These calculated values have been blurred a little, so none is exact.

Modelling the $\mathrm{O_{i}}$-$\mathrm{C_{Al}}$ complex in alpha-Al$_{2}$O$_{3}$ (R$\bar{3}$c, #167) with approximate PBE0, one finds that the trap level E$_{t}$ − E$_{v}$ (+1/−1) is 3.36 eV.
Applied to the $\mathrm{Va_{O}}$-$\mathrm{Mg_{Sc}}$ complex in C-type Sc$_{2}$O$_{3}$, approximate r2SCAN meta-GGA gives the trap level E$_{t}$ − E$_{v}$ (+1/0) as 3.2 eV.
Based on approximate HSE06 hybrid DFT, the trap level E$_{t}$ − E$_{v}$ (+1/−1) for a vacancy of Te next to interstitial H in zinc-blende CdTe (F-43m) is estimated at about 1.8 eV.
In approximate r2SCAN meta-GGA, the trap level E$_{t}$ − E$_{v}$ (−1/−3) associated with F on O's site in wurtzite BeO (P63mc) (remark: some electrons of F_O(-3) may be the host's own) is 7.69 eV.
Approximate PBE0 trap level E$_{t}$ − E$_{v}$ (−1/−2) for the $\mathrm{Y_{Al}}$-$\mathrm{F_{O}}$ complex in alpha-Al$_{2}$O$_{3}$ (remark: some electrons of F_O–Y_Al(-2) may be the host's own): about 7.83 eV.
Q: What is the approximate HSE06 hybrid DFT trap level E$_{t}$ − E$_{v}$ (0/−2) for the $\mathrm{C_{B}}$-$\mathrm{Be_{B}}$ complex in BN (F$\bar{4}$3m, #216)? A: 5.47 eV.
Checked the approximate PBE0 trap level E$_{t}$ − E$_{v}$ (0/−1) for Zr on Hf's site next to a vacancy of O in monoclinic HfO2 (P21/c) and got about 5.9 eV.
The trap level E$_{t}$ − E$_{v}$ (+3/+2) for the $\mathrm{Va_{P}}$-$\mathrm{Si_{In}}$ complex in InP, according to approximate HSE06 hybrid DFT, is 0.0 eV.
Within approximate HSE06 hybrid DFT, the trap level E$_{t}$ − E$_{v}$ (−1/−3) for the $\mathrm{H_{i}}$-$\mathrm{Ca_{Zr}}$ complex in monoclinic ZrO$_{2}$ (P2$_{1}$/c, #14) comes to about 4.21 eV.
When the $\mathrm{Va_{O}}$-$\mathrm{N_{O}}$ complex in InGaZnO$_{4}$ (P2/m, #10, ordered alloy structure) is treated with approximate r2SCAN meta-GGA, the trap level E$_{t}$ − E$_{v}$ (+2/+1) is -0.1 eV.
The short answer is that the approximate PBE0 trap level E$_{t}$ − E$_{v}$ (+2/+1) for the $\mathrm{S_{N}}$-$\mathrm{Li_{Al}}$ complex in AlN is about 1.04 eV.
Density functional theory with approximate PBE0 puts the trap level E$_{t}$ − E$_{v}$ (+4/+2) for the $\mathrm{N_{O}}$-$\mathrm{F_{O}}$ complex in beta-Ga$_{2}$O$_{3}$ (C2/m, #12) (remark: F_O–N_O(+4) may not be converged) at about 0.51 eV.
As for the $\mathrm{N_{O}}$-$\mathrm{N_{O}}$ complex in theta-Al$_{2}$O$_{3}$ (C2/m, #12), the trap level E$_{t}$ − E$_{v}$ (+2/0) with approximate PBE0 comes out at 1.37 eV.
The table lists the approximate HSE06 hybrid DFT trap level E$_{t}$ − E$_{v}$ (+1/0) for the $\mathrm{Va_{Mo}}$-$\mathrm{P_{S}}$ complex in molybdenite (MoS$_{2}$) (P6$_{3}$/mmc, #194) (remark: P_S–v_Mo(+1) can rearrange into a lower defect; P_S–v_Mo(0) can rearrange into a lower defect; P_S–v_Mo can rearrange into a lower defect; at or just beyond a band edge in HSE06) as -0.10 eV.
Result for the $\mathrm{Va_{O}}$-$\mathrm{La_{Zr}}$ complex in HfZrO$_{4}$ (Pc, #7, ordered alloy structure), approximate PBE0 level, trap level E$_{t}$ − E$_{v}$ (+1/0): 4.18 eV.
Using approximate HSE06 hybrid DFT, we find that the trap level E$_{t}$ − E$_{v}$ (+3/+2) for the $\mathrm{Hf_{Ga}}$-$\mathrm{C_{O}}$ complex in beta-Ga$_{2}$O$_{3}$ (C2/m, #12) (remark: the host may rearrange around C_O–Hf_Ga(+3); the host may rearrange around C_O–Hf_Ga(+2)) is about 2.33 eV.
Evaluating the trap level E$_{t}$ − E$_{v}$ (+1/0) for the $\mathrm{Zn_{Ga}}$-$\mathrm{F_{O}}$ complex in monoclinic Ga$_{2}$O$_{3}$ with approximate HSE06 hybrid DFT gives 0.85 eV.
For reference, the approximate r2SCAN meta-GGA trap level E$_{t}$ − E$_{v}$ (−1/−3) for the $\mathrm{H_{i}}$-$\mathrm{C_{Si}}$ complex in beta-Si$_{3}$N$_{4}$ (P6$_{3}$/m, #176) is 3.92 eV.
